Machine-learning estimates, not calculations

ferroelectric orthorhombic HfO<sub>2</sub>, Zr<sub>Hf</sub>–Li<sub>i</sub> by surrogate HSE06 → binding energy for (Zr<sub>Hf</sub>-Li<sub>i</sub>)′′ from Zr<sub>Hf</sub>′ + Li<sub>i</sub>′ (positive means attraction) 0.27 eV
rock-salt MgO, Va<sub>Mg</sub>–Va<sub>Mg</sub> by ML-predicted HSE06 → binding energy for (Va<sub>Mg</sub>-Va<sub>Mg</sub>)′ from Va<sub>Mg</sub>′ + Va<sub>Mg</sub><sup>×</sup> (positive means attraction) 1.45 eV
α-quartz SiO<sub>2</sub> (P3<sub>2</sub>21), Cr<sub>i</sub>–Na<sub>i</sub> by estimated HSE06 → binding energy for neutral defects (positive means attraction) 2.01 eV
HfSiO<sub>4</sub> (I4<sub>1</sub>/amd), F<sub>O</sub>–In<sub>Hf</sub> by estimated HSE06 → binding energy for (F<sub>O</sub>-In<sub>Hf</sub>)′′ from F<sub>O</sub>′ + In<sub>Hf</sub>′ (positive means attraction) 0.21 eV
InGaZnO<sub>4</sub> (indium gallium zinc oxide) (P2/m), Mn<sub>In</sub>–Si<sub>Zn</sub>, ordered alloy by surrogate HSE06 → binding energy for Fermi energy at mid-gap (positive means attraction) 0.07 eV
ZB InP, La<sub>In</sub>–Zn<sub>In</sub> by surrogate HSE06 → binding energy for (La<sub>In</sub>-Zn<sub>In</sub>)′ from La<sub>In</sub><sup>×</sup> + Zn<sub>In</sub>′ (positive means attraction) 0.08 eV
α-Al<sub>2</sub>O<sub>3</sub> (R-3c), W<sub>Al</sub>–Va<sub>Al</sub> by ML-HSE06 → binding energy for (W<sub>Al</sub>-Va<sub>Al</sub>)′′ from W<sub>Al</sub><sup>•</sup> + Va<sub>Al</sub>′′′ (positive means attraction) 1.7 eV
cassiterite (SnO<sub>2</sub>), P<sub>O</sub>–Ti<sub>Sn</sub> by ML-estimated HSE06 → binding energy for neutral defects (positive means attraction) 0.35 eV
diamond cubic Si, Mg<sub>Si</sub>–Pd<sub>Si</sub> by ML-HSE06 → binding energy for neutral defects (positive means attraction) 2.17 eV
2H-WSe2 (P63/mmc), Nb on W's site next to Zr on W's site by estimated HSE06 → binding energy for Fermi energy at the conduction band edge (positive means attraction) -0.99 eV
cubic diamond (C), Ru<sub>C</sub>–Si<sub>C</sub> by surrogate HSE06 → binding energy for Fermi energy at the valence band edge (positive means attraction) -0.56 eV
zinc-blende SiC, Ni<sub>Si</sub>–Sb<sub>Si</sub> by estimated HSE06 → binding energy for Fermi energy at the valence band edge (positive means attraction) -0.14 eV
2H-WS<sub>2</sub> (P6<sub>3</sub>/mmc), B<sub>W</sub>–Cl<sub>S</sub> by surrogate HSE06 → binding energy for neutral defects (positive means attraction) 2.14 eV
zinc-blende CdTe (F-43m), Mg<sub>Cd</sub>–Na<sub>Cd</sub> by ML-predicted HSE06 → binding energy for Fermi energy at the conduction band edge (positive means attraction) 0.03 eV
monoclinic ZrO<sub>2</sub> (P2<sub>1</sub>/c), F<sub>O</sub>–O<sub>i</sub> by ML-estimated HSE06 → binding energy for (F<sub>O</sub>-O<sub>i</sub>)<sup>••</sup> from F<sub>O</sub><sup>•</sup> + O<sub>i</sub><sup>•</sup> (positive means attraction) -0.15 eV
zinc-blende SiGe (F-43m), B on Si's site next to La on Si's site, an ordered alloy by ML-HSE06 → binding energy for (B<sub>Si</sub>-La<sub>Si</sub>)′′ from B<sub>Si</sub>′ + La<sub>Si</sub>′ (positive means attraction) 0.03 eV